Calculated results with some random noise added

A pair made of a Fe-on-Ga substitution and an In-on-Ga substitution in beta-gallia (C2/m) was studied in approximate HSE06, where its pairing energy (positive if bound) for (Fe(Ga)–In(Ga))^0 from Fe(Ga)^0 + In(Ga)^0 equals -0.23 eV.
A pair made of a Nb-on-Hf substitution and the N interstitial in monoclinic hafnium dioxide was studied in approximate HSE06 (remark: Nb_Hf–N_i(-2) can rearrange into a lower defect; Nb_Hf–N_i can rearrange into a lower defect; N_i(-3) can rearrange into a lower defect; the host may rearrange around N_i(-3); N_i can rearrange into a lower defect), where its pairing energy (positive if bound) for (Nb(Hf)–N(i))^2- from Nb(Hf)^+ + N(i)^3- equals 1.32 eV.
A pair made of an Al-on-Si substitution and a Cl-on-C substitution in 4H-carborundum (P63mc) was studied in approximate HSE06, where its pairing energy (positive if bound) for (Al(Si)–Cl(C))^- from Al(Si)^- + Cl(C)^0 equals 1.11 eV.
A pair made of a Ca-on-Zr substitution and a N-on-O substitution in monoclinic zirconium oxide (P21/c) was studied in approximate HSE06 (remark: Ca_Zr–N_O(+5) may not be converged; the host may rearrange around Ca_Zr(0)), where its pairing energy (positive if bound) for (Ca(Zr)–N(O))^5+ from Ca(Zr)^0 + N(O)^5+ equals 1.35 eV.
S on As's site next to Sn on Ga's site in zinc-blende GaAs (F-43m) was studied in approximate HSE06, where its pairing energy (positive if bound) for (S(As)–Sn(Ga))^0 from S(As)^+ + Sn(Ga)^+ + 2 e⁻ equals 0.49 eV.
A pair made of an Al-on-Mg substitution and a Ti-on-Mg substitution in rock-salt magnesia was studied in approximate HSE06, where its pairing energy (positive if bound) for (Al(Mg)–Ti(Mg))^0 from Al(Mg)^+ + Ti(Mg)^0 + e⁻ equals -0.46 eV.
A pair made of a F-on-O substitution and a F-on-O substitution in c-indium sesquioxide was studied in approximate HSE06, where its pairing energy (positive if bound) for Fermi level at the host's own trapped hole's level equals -0.58 eV.
A pair made of an In-on-Ga substitution and a Li-on-Ga substitution in wurtzite gallium(III) nitride was studied in approximate HSE06, where its pairing energy (positive if bound) for (In(Ga)–Li(Ga))^+ from In(Ga)^0 + Li(Ga)^+ equals -0.42 eV.
A pair made of a Ca monovacancy and the H interstitial in cubic calcium difluoride was studied in approximate HSE06, where its pairing energy (positive if bound) for (V(Ca)–H(i))^- from V(Ca)^2- + H(i)^+ equals 1.99 eV.
A pair made of a N-on-O substitution and a W-on-Hf substitution in hafnium zirconate (Pc) (alloy in an ordered configuration) was studied in approximate HSE06 (remark: a level of N_O–W_Hf may be missing), where its pairing energy (positive if bound) for (N(O)–W(Hf))^+ from N(O)^- + W(Hf)^2+ equals 1.25 eV.
N on O's site next to interstitial H in alpha-quartz GeO2 (P3121) was studied in approximate HSE06, where its pairing energy (positive if bound) for (N(O)–H(i))^+ from N(O)^0 + H(i)^+ equals 0.6 eV.
Zr on Al's site next to interstitial N in wurtzite AlN (P63mc) was studied in approximate HSE06, where its pairing energy (positive if bound) for (Zr(Al)–N(i))^+ from Zr(Al)^+ + N(i)^0 equals 0.83 eV.
Within approximate HSE06, a pair made of a P substitutional and a S substitutional in elemental silicon-I is found to have a pairing energy (positive if bound) for neutral pair from neutral constituents of 1.2 eV.
Within approximate HSE06, a pair made of an Al-on-Ti substitution and a F-on-O substitution in anatase (titania) is found to have a pairing energy (positive if bound) for Fermi energy at mid-gap of 0.17 eV.
Within approximate HSE06, a pair made of an As substitutional and a Sn substitutional in α-germanium is found to have a pairing energy (positive if bound) for neutral pair from neutral constituents of 0.33 eV.
Within approximate HSE06, a pair made of a S-on-O substitution and the K interstitial in low quartz (silicon dioxide) (remark: S_O–K_i(+2) is lower with its parts further apart) is found to have a pairing energy (positive if bound) for (S(O)–K(i))^2+ from S(O)^+ + K(i)^+ of -0.81 eV.
Within approximate HSE06, a pair made of a Mg-on-Zn substitution and a N-on-O substitution in indium gallium zinc oxide (P2/m) (alloy in an ordered configuration) (remark: Mg_Zn–N_O(+4) has rearranged away from the named sites; Mg_Zn–N_O(+4) may not be converged; N_O(+4) may not be converged) is found to have a pairing energy (positive if bound) for (Mg(Zn)–N(O))^4+ from Mg(Zn)^0 + N(O)^4+ of -0.63 eV.
Within approximate HSE06, a pair made of a Hf-on-Al substitution and an O monovacancy in theta-aluminium oxide (C2/m) is found to have a pairing energy (positive if bound) for (Hf(Al)–V(O))^- from Hf(Al)^- + V(O)^0 of 1.54 eV.